A fitted model's guesses for real and hypothetical materials

Formula  Symmetry  Theory  Bulk modulus under hydrostatic loading [GPa]
YScNi  Immm, #71  ML-r2SCAN  70
CaLaMg4Pt2  Amm2  ML-r2SCAN  57
BaAl2TeSe3  P1  ML-r2SCAN+rVV10  31
Lu₂AuC  R3̄m, #166  ML-r2SCAN  103
CaZn(AsO4)Cl  C2/c  ML-r2SCAN  64
Mg₃InSn₄  P4/mmm, #123  ML-r2SCAN  48
ScPa₂AlC  Pm, #6  ML-r2SCAN  95
Sc4InNi4Sn  R-3  ML-r2SCAN  111
Sc₆AlZn₂Ga₆Au₄  P6₃/mmc, #194  ML-r2SCAN  101
Ba₃Be₅GaAgTe₁₀  P1̄, #2  ML-r2SCAN+rVV10  35
La₂Pd₆AlB  R3̄m, #166  ML-r2SCAN  117
GeRuO₄  P2₁/c, #14  ML-r2SCAN+U  247
CeGdBrClO₂  P3̄m1, #164  ML-r2SCAN+rVV10  35
La₂Mg₄CoPd  Amm2, #38  ML-r2SCAN  50
Ti3Pt4Bi4  I-42m  ML-r2SCAN  115
V₆PdTa  Pm3̄, #200  ML-r2SCAN  189
YZr4Zn2Pd4  P-6m2  ML-r2SCAN  120
Hg3GeS2F6  P-1  ML-r2SCAN+rVV10  31
Li₂Ti₂V₂O  I4/mmm, #139  ML-r2SCAN  70
SO3  P-1  ML-r2SCAN+rVV10  14
ScTiP  Pnma, #62  ML-r2SCAN  123
TiIn₃Rh₁₄Au₄  R3m, #160  ML-r2SCAN  205
Sc₂Nb₆Al₇Bi₈Rh  P1, #1  ML-r2SCAN  94
La₂CuPd₅S₈  Pmmm, #47  ML-r2SCAN  99
Na₅Co₆Au₆Cl₂₄F₁₂  C2/m, #12  ML-r2SCAN+U+rVV10  26
MoCr₄Ir  F4̄3m, #216  ML-r2SCAN  276
NbGaO4  I41/amd  ML-r2SCAN  220
Sc₃Sb₆Te₇Pd₉  Fm3̄m, #225  ML-r2SCAN  86
SrZn₂Ga₅  Immm, #71  ML-r2SCAN  58
Na₇In₃GeSe₉  P4/nmm, #129  ML-r2SCAN+rVV10  32
Ba₂NbWO₆  Fm3̄m, #225  ML-r2SCAN+U  172
GeS₂  P6₃mc, #186  ML-r2SCAN+rVV10  30